Machine-learning estimates, not calculations

Q: What does estimated HSE06 give for a defect pair of substitutional calcium on the gallium site and substitutional copper on the gallium site in wurtzite GaN?
A: The E_b (neutral pair from neutral constituents, energy released on pairing) is 0.66 eV.

Q: What does ML-estimated HSE06 give for a defect pair of substitutional aluminum on the zinc site and chromium in an interstitial position in wurtzite ZnO in #186?
A: The E_b ((Al_Zn-Crᵢ)•• formed from Al_Zn• + Crᵢ•, energy released on pairing) is -0.6 eV.

Task: estimate the estimated HSE06 result for a defect pair of substitutional tin on the gallium site and chromium in an interstitial position in β-Ga₂O₃ in #12 (remark: shallow levels aren't counted).
Answer: transition level ε(+4/+3) measured from the VBM 1.02 eV

Task: estimate the estimated HSE06 result for Mn on Al's site next to Mo on Al's site in wurtzite AlN in P63mc (remark: shallow levels aren't counted).
Answer: transition level ε(-1/-2) measured down from the CBM 0.44 eV

Q: What does estimated HSE06 give for a defect pair of substitutional calcium on the gallium site and substitutional zinc on the gallium site in zinc blende GaP in #216 (remark: shallow levels aren't counted)?
A: The transition level ε(-1/-2) measured from the VBM is 0.36 eV.

Q: What does ML-estimated HSE06 give for interstitial cadmium (Cdᵢ) diffusion in zinc blende BAs (doubly positive)?
A: The migration barrier is 1.41 eV.

Q: What does estimated HSE06 give for a defect pair of substitutional zirconium on the lanthanum site and chlorine in an interstitial position in hexagonal La₂O₃ in #164?
A: The E_b ((Zr_La-Clᵢ)• formed from Zr_La• + Clᵢ×, energy released on pairing) is 0.55 eV.

Q: What does ML-HSE06 give for Br on O's site next to interstitial K in alpha-Al2O3 in R-3c?
A: The E_b (neutral pair from neutral constituents, energy released on pairing) is 2.08 eV.

Task: estimate the estimated HSE06 result for a defect pair of substitutional aluminum on the gallium site and an arsenic antisite on the gallium site in cubic GaAs.
Answer: E_b ((Al_Ga-As_Ga)• formed from Al_Ga× + As_Ga•, energy released on pairing) 0.03 eV

Task: estimate the ML-estimated HSE06 result for Hf migration by the interstitial mechanism in CaF2 in Fm-3m (fluorite-type, charge 0).
Answer: migration barrier 1.34 eV

Q: What does ML-HSE06 give for Au on C's site next to Mg on C's site in C in Fd-3m (remark: shallow levels aren't counted)?
A: The transition level ε(0/-1) measured from the VBM is 2.6 eV.

Task: estimate the ML-HSE06 result for a defect pair of substitutional copper on the indium site and chlorine in an interstitial position in bixbyite In₂O₃ (remark: shallow levels aren't counted).
Answer: transition level ε(0/-1) measured down from the CBM 1.15 eV